These calculated values have been blurred a little, so none is exact

ferroelectric orthorhombic HfO2, substitutional La on the Hf sublattice
functional: approximate HSE06
CBM-referenced depth of ε(0/-1): 5.38 eV